Surrogate-model predictions

{"formula": "fluorite CeO2", "case": "O on Ce's site next to Sn on Ce's site", "xc": "surrogate HSE06", "binding energy (positive if they attract) (O_Ce(+2) + Sn_Ce(+1) → O_Ce–Sn_Ce(+3)) [eV]": 0.48}
{"formula": "CaF2", "sg": "Fm-3m", "case": "Y on Ca's site next to a vacancy of F", "xc": "ML-predicted HSE06", "pair binding energy (Y_Ca(+1) + v_F(0) → Y_Ca–v_F(+1)) [eV]": 0.3}